In place of calculations or measurements, all entries below give a machine-learned model's estimate of what the named method would yield. Some random noise has been added.

Next is a Sb atom occupying an In lattice site neighboring a Br atom occupying an As lattice site in CuAu-I ordered As2GaIn (P-4m2, tetragonal, compositionally ordered alloy), where ML-HSE06 puts the pairing energy (neutral pair from neutral constituents, > 0 is attractive) at 1.1 eV.
For an interstitial manganese atom at the interface between zirconium digermanide and germanium(100) (remark: an idealized interface), the bulk-to-interface segregation energy at the ML-r2SCAN level of theory is -3.5 eV.
The ML-r2SCAN number for the impurity-modified work of separation of a layer of copper(001) on a substrate of TaN-ended ε-Fe2N-type ditantalum nitride (-12-11) with 6.9e14 atoms/cm² of hydrogen sandwiched between them (remark: not checked against measurements) is about 2.2 J m⁻².
The ML-r2SCAN segregation energy per dopant atom for sulfur on the Si sublattice at the SiGe(110) face beneath a layer of HfSn (relaxed from COD 2310242) (remark: an idealized interface) is about -3.3 eV.
The ML-r²SCAN+rVV10 prediction for the interfacial work of separation (both surfaces relaxed, impurity retained by the one that binds it more strongly) of the chromium(110)/titanium dioxide (100) (rutile type) stack with a sheet density of 1.2e15 sulfur atoms per cm² between the layers (remark: this method failed a lab check: a work of adhesion's change between two substrates) is about 0.40 J m⁻².
For the 1NN complex of an added vanadium atom on top of the layer with boron at a site normally held by Te in single-layer molybdenum ditelluride (remark: all defects neutral), the ML-HSE06 defect-defect binding energy is about 1.1 eV.
Note on a layer of cobalt(0001) on a substrate of zircon-type zirconium silicate (100) with 7.6e14 atoms/cm² of chlorine sandwiched between them (remark: this method failed a lab check: a work of adhesion's change between two substrates): work of adhesion (energy per area to part the interface into relaxed surfaces, leaving the impurity where the energy is lower) with ML-r²SCAN+rVV10 is about 0.4 J m⁻².
The interfacial work of separation for a film of rhodium(001) on O-ended delafossite-type PdCoO2(0001) with 8.5e14 carbon atoms per square centimetre at the interface (remark: not checked against measurements), according to ML-r2SCAN, is 1.8 J m⁻².
Entry for beryllium substituting for Si at the plane of contact between Zr3Cu4Si2 and silicon(110) (remark: an idealized interface): ML-r2SCAN best-site segregation energy (interface minus semiconductor interior) = -2.23 eV.
Next is interstitial sodium placed at the V3Ge (relaxed from COD 1538974)-on-SiGe(110) interface (remark: an idealized interface), where ML-r2SCAN puts the dopant segregation energy (positive if the dopant prefers the semiconductor interior to every interface site) at -0.7 eV.
Property: binding energy (drop in energy from two distant neutral defects to one neutral pair); system: a defect pair in single-layer molybdenum disulfide with nickel substituting for Mo next to a single nitrogen atom replacing S; ML-HSE06 value: 0.7 eV.
At the ML-HSE06 level, the association energy for neutral defects (isolated defects minus complex) for the fluorine-molybdenum pair (F$_{As}$–Mo$_{i}$) in CuAu-I ordered In$_{0.5}$Ga$_{0.5}$As (alloy in an ordered configuration) is 1.3 eV.
System: the complex formed by a H substitutional on N and Nb in an interstitial position in 2H-AlN; functional: ML-HSE06; binding energy (positive if they attract) (between neutral defects): 3.31 eV.
Note on the nitrogen–hafnium complex (Nᵢ–Hfᵢ) in rocksalt magnesium monoxide: pair binding energy (energy cost of separating the pair) for neutral defects with ML-HSE06 is 8.2 eV.
ML-HSE06 | Zr on Ga's site next to interstitial Pd in β-Ga2O3 (C2/m) | binding energy (neutral pair from neutral constituents, energy released on pairing) | 1.1 eV
Based on ML-r2SCAN, the interface segregation energy for the molybdenum interstitial sitting between the strontium film and the silicon(111) surface (remark: an idealized interface) is estimated at -1.7 eV.
When an overlayer of rhodium(111) on rock salt-type titanium nitride (001) with 5.6 atoms of nitrogen per square nanometre at the buried interface (remark: this method has passed no lab check, and failed one on pairs that react) is treated with ML-r²SCAN+rVV10, the relaxed interfacial work of separation is about 1.92 J m⁻².
